Machine-learning estimates for materials that may not exist (not simulated directly)

With ML-r2SCAN+rVV10 with HSE06 band edges, we obtain for a Fm-3m Li2O(111)/F-43m BP(110) junction, lattice match 3 a ΔE_c (film relative to the substrate) of 4.59 eV.
With ML-r2SCAN+rVV10 with HSE06 band edges, we obtain for a P-4m2 AlInAs2(112) [zincblende (110)]/Fm-3m HoN(100) junction, lattice match 2 (remark: 4f levels left out) a ΔE_c (film relative to the substrate) of 0.84 eV.
Calculations on F-43m GaP(110) on P-3m1 MgBr2(0001) with ML-r2SCAN+rVV10 with HSE06 band edges yield a ΔE_c (film relative to the substrate) of -1.07 eV.
Calculations on an I-42d CuAlSe2(110)/Fd-3m Ge(100) junction with ML-r2SCAN+rVV10 with HSE06 band edges yield a ΔE_c (film relative to the substrate) of 0.39 eV.
With ML-r2SCAN+rVV10 with HSE06 band edges, we obtain for Cmc21 Ag2GeS3(110) on P-3m1 BaMg2P2(10-11) a ΔE_c (film relative to the substrate) of -0.46 eV.
With ML-r2SCAN+rVV10 with HSE06 band edges, we obtain for an Immm RbO(011)/Pna21 CdP2(100) junction a ΔE_c (film relative to the substrate) of 1.43 eV.
With ML-r2SCAN+rVV10 with HSE06 band edges, we obtain for a Fm-3m LiF(100)/P42/mnm SnO2(100) junction a ΔE_c (film relative to the substrate) of 5.98 eV.
With ML-r2SCAN+rVV10 with HSE06 band edges, we obtain for Pnma CaSc2O4(001) on Fd-3m La2Hf2O7(110) a ΔE_c (film relative to the substrate) of -0.56 eV.
Calculations on F-43m SiC(110) on Pm-3m BaSnO3(100) with ML-r2SCAN+rVV10 with HSE06 band edges yield a ΔE_c (film relative to the substrate) of 1.49 eV.
With ML-r2SCAN+rVV10 with HSE06 band edges, we obtain for a Pnma SrHfO3(101)/F-43m CdS(100) junction a ΔE_c (film relative to the substrate) of 2.80 eV.
With ML-r2SCAN+rVV10 with HSE06 band edges, we obtain for a R3m InSe(0001)/I-42d CuGaS2(110) junction a ΔE_c (film relative to the substrate) of -0.80 eV.
Calculations on a Pa-3 SrN2O6(110)/P-3m1 La2O2Se(0001) junction with ML-r2SCAN+rVV10 with HSE06 band edges yield a ΔE_c (film relative to the substrate) of -1.29 eV.
With ML-r2SCAN+rVV10 with HSE06 band edges, we obtain for a P4mm PbTiO3(100)/Fm-3m MgO(100) junction a ΔE_c (film relative to the substrate) of -2.99 eV.
Calculations on a R-3m Ba3Nb2O8(01-12)/Fm-3m Li2Se(110) junction with ML-r2SCAN+rVV10 with HSE06 band edges yield a ΔE_c (film relative to the substrate) of 0.09 eV.
Calculations on a Pnnm CaCl2(100)/I4/mmm Ba2SnO4(001) junction with ML-r2SCAN+rVV10 with HSE06 band edges yield a ΔE_c (film relative to the substrate) of -0.80 eV.
Calculations on a Fm-3m CaO(100)/Pm-3m TlCl(110) junction with ML-r2SCAN+rVV10 with HSE06 band edges yield a ΔE_c (film relative to the substrate) of 3.05 eV.